Values estimated by a neural network for known or invented materials.

ML-PBEsol+U gives MgSb4O8 (space group P1) an electronic part of the relative permittivity (ε_el) of 4.83.

ML-r²SCAN gives Mg3Be6Cd4Ge3S19 (space group P-42m) a r2SCAN electronic dielectric constant of 5.12.

ML-HSE06 predicts that TiCo5O6F8 (space group R-3) has an electronic part of the relative permittivity (ε_el) of 4.79.

ML-r²SCAN and r²SCAN+rVV10 predicts that K2AgP (space group Cmcm) has an electronic part of the relative permittivity (ε_el) of 6.03.

ML-HSE06 gives Ra3CdAg18F38 (space group P21) an electronic part of the relative permittivity (ε_el) of 4.95.

ML-HSE06 predicts that TlCdZrF7 (space group Cmcm) has an electronic part of the relative permittivity (ε_el) of 2.58.

ML-HSE06 predicts that NaInSb4 (space group C2) has an electronic part of the relative permittivity (ε_el) of 13.2.

ML-r²SCAN predicts that BaGa2AlON3 (space group P3m1) has a r2SCAN electronic dielectric constant of 5.08.